Surrogate-model predictions

Crystal, Symmetry, Case, Functional, Result
α-Al2O3, -, Mg on the Al site beside a Li_Al substitution, ML-HSE06, reaction energy gain for Li_Al(0) + Mg_Al(-1) → Li_Al–Mg_Al(-1) 0.38 eV
"SiGe, ordered as zinc blende (the real alloy is random)", -, "complex of sulfur on the germanium site and an extra, interstitial hydrogen atom", ML-predicted HSE06, binding energy (attraction positive) for S_Ge(0) + H_i(-1) → S_Ge–H_i(-1) 0.79 eV
polar orthorhombic HfO2, -, W_Hf-Li_i complex, surrogate HSE06, energy gain upon W_Hf(+2) + Li_i(+1) → W_Hf–Li_i(+3) 0.04 eV
α-quartz SiO2, -, I_O substitution next to a Si vacancy, estimated HSE06, energy gain upon I_O(+1) + v_Si(-4) → I_O–v_Si(-3) 5.51 eV
HfZrO4, Pc, "nearest-neighbour configuration of interstitial Li and one Mn atom in place of a host Hf atom, an ordered alloy", ML-estimated HSE06, association energy for Mn_Hf(-1) + Li_i(+1) → Mn_Hf–Li_i(0) 0.62 eV
β-Si3N4, -, complex of indium at a silicon site and a niobium atom occupying a silicon site, estimated HSE06, binding energy (positive if they attract) (Fermi level at the valence band's top) 0.25 eV
3C-SiC, -, Sn_C substitution beside Mg at a C site, ML-estimated HSE06, pair binding energy (Mg_C(+2) + Sn_C(+1) → Mg_C–Sn_C(+3)) 0.87 eV
wurtzite ZnO, P63mc, substitutional indium on the zinc sublattice paired with magnesium in place of one zinc atom, estimated HSE06, binding energy (positive if they attract) (Fermi level at mid-gap) -0.01 eV